ML estimates for known or invented materials (not calculations).

We ran ML-r2SCAN meta-GGA on BeSb2O6(111) (P42/mnm) and found that its VBM depth below vacuum is 7.6 eV.
When Ca25NiS24(123) (Immm) is calculated with ML-r2SCAN+rVV10, the VBM depth below vacuum is 3.8 eV.
When the (301) surface of Ba5Zn2Cu3Br8F12 (I4/mcm) is calculated with ML-r2SCAN+U+rVV10, the VBM depth below vacuum is 6.4 eV.
When CuPS2(100) (C2/c) is calculated with ML-r2SCAN+rVV10, the VBM depth below vacuum is 5.4 eV.